Task: estimate the ML-HSE result for Sn4TeSe3 (P213).
Answer: predicted energy band gap 1.31 eV

Q: What does ML-HSE give for Bi₂Cu₃O₁₁ (No. 12)?
A: The predicted energy band gap is 0.00 eV.

Q: What does ML-HSE give for ordered Ba₀.₅SrCa₁.₅V₂O₈ (No. 110)?
A: The predicted energy band gap is 4.69 eV.

Task: estimate the ML-GW (G0W0 from r2SCAN) result for Bi₂CaO₆Si (No. 62).
Answer: predicted energy band gap 4.64 eV

Task: estimate the ML-GW (G0W0 from r2SCAN) result for As₃BiSn₄Te₈ (No. 98).
Answer: predicted energy band gap 0.43 eV

Q: What does ML-HSE give for Co₂In₅S₆Se₄ (No. 166)?
A: The predicted energy band gap is 0.14 eV.

Q: What does ML-HSE give for bismuth cadmium aluminum oxide (BiCd₂AlO₆) (No. 14)?
A: The predicted energy band gap is 2.08 eV.

Task: estimate the ML-HSE result for RbAgWS4 (I-4).
Answer: predicted energy band gap 2.38 eV

Q: What does ML-HSE give for ZnPb2NdAlTi3O12 (C2/c) (remark: 4f levels left out)?
A: The predicted energy band gap is 3.42 eV.

Q: What does ML-HSE give for cadmium mercury chloride (Cd₂HgCl₆) (No. 162)?
A: The predicted energy band gap is 3.64 eV.

Task: estimate the ML-HSE result for FH₅N₂SSi₇ (No. 14).
Answer: predicted energy band gap 2.84 eV

Task: estimate the ML-HSE result for Ge₂₄O₄₇ (No. 3).
Answer: predicted energy band gap 3.88 eV

Q: What does ML-HSE give for aluminum hafnium oxide (AlHf₂O₃) (No. 51)?
A: The predicted energy band gap is 0.00 eV.

Q: What does an ML model of an optimally tuned hybrid with spin-orbit coupling give for barium yttrium tin selenide (BaY₂SnSe₆) (No. 46)?
A: The predicted energy band gap is 2.30 eV.

Task: estimate the ML-G0W0 with spin-orbit coupling result for NiO₆SiTe (No. 14).
Answer: predicted energy band gap 4.32 eV

Q: What does ML-G0W0 with spin-orbit coupling give for rubidium tin iodide (No. 62)?
A: The predicted energy band gap is 2.62 eV.